# Output of a DFT surrogate for known or invented materials (not calculations)

[ML-DD-r2SCANH with spin-orbit coupling] InAgSeS in #9: excess of the smallest direct bandgap over the fundamental bandgap at the DD-r2SCANH level = 0.000 eV
[ML-DD-r2SCANH with spin-orbit coupling] GeTe6CS16 in P-1: excess of the smallest direct bandgap over the fundamental bandgap at the DD-r2SCANH level = 0.089 eV